# ML estimates for materials that may not exist (not simulated directly)

With an ML model of the study of a defect (r2SCAN+rVV10, against HSE06's band edges), we obtain for Ir on Al's site in GaAl3Sb4 (P-43m) (remark: further charges may be stable) a defect formation energy (DFE) with EF at the center of the band gap, under defect-favoring growth conditions of 3.0 eV.
Calculations on a chlorine interstitial defect (Cl_i) in orthorhombic CaGeO3 (Pnma) with an ML model of the study of a defect (r2SCAN, against HSE06's band edges) (remark: further charges may be stable) yield a defect formation energy (DFE) with EF at the center of the band gap, under defect-favoring growth conditions of 7.8 eV.
With ML-r2SCAN with HSE06 band edges, we obtain for La on Sr's site in Be2SrWO6 (C2/m) (in the growth that favours it most) (remark: further charges may be stable) a defect formation energy E^f for a mid-gap Fermi level of -1.1 eV.
With ML-r2SCAN with HSE06 band edges, we obtain for O vacancy in C5H6ClN3O (Pnma) (in the growth that favours it most) (remark: further charges may be stable) a defect formation energy E^f for a mid-gap Fermi level of 1.0 eV.
With ML-r2SCAN with HSE06 band edges, we obtain for N on O's site in TiGeO4 (Cmmm) (in the growth that favours it most) (remark: further charges may be stable) a defect formation energy E^f for a mid-gap Fermi level of 2.8 eV.
With ML-r2SCAN with HSE06 band edges, we obtain for a cesium antisite on the silicon site (Cs_Si) in monoclinic CsSrSiO3(OH) (P21) (in the growth that favours it most) (remark: further charges may be stable) a defect formation energy E^f for a mid-gap Fermi level of 3.8 eV.
With ML-r2SCAN with HSE06 band edges, we obtain for a sodium-site vacancy (V_Na) in triclinic NaCa2Ge3O8(OH) (P-1) (in the growth that favours it most) (remark: further charges may be stable) a defect formation energy E^f for a mid-gap Fermi level of 1.0 eV.
Calculations on a silver interstitial defect (Ag_i) in minium (Pb3O4) with an ML model of the study of a defect (r2SCAN, against HSE06's band edges) (remark: further charges may be stable) yield a defect formation energy (DFE) with EF at the center of the band gap, under defect-favoring growth conditions of 1.0 eV.
Calculations on Co on Zr's site in Zr3Sn2Se8 (C2/m) (in the growth that favours it most) with ML-r2SCAN+rVV10 with HSE06 band edges (remark: further charges may be stable) yield a defect formation energy E^f for a mid-gap Fermi level of 0.8 eV.
Calculations on interstitial silver (Ag_i) in chalcopyrite AgGaTe2 (in the growth that favours it most) with ML-r2SCAN+rVV10 with HSE06 band edges (remark: further charges may be stable) yield a defect formation energy E^f for a mid-gap Fermi level of 1.1 eV.
With ML-r2SCAN with HSE06 band edges, we obtain for Sn on Sb's site in ZnSb (Pbca) (in the growth that favours it most) (remark: further charges may be stable) a defect formation energy E^f for a mid-gap Fermi level of 0.3 eV.
With ML-r2SCAN+rVV10 with HSE06 band edges, we obtain for hydrogen substituting for selenium (H_Se) in monoclinic Tl2UGeSe4 (P2/m) (in the growth that favours it most) (remark: further charges may be stable) a defect formation energy E^f for a mid-gap Fermi level of 1.7 eV.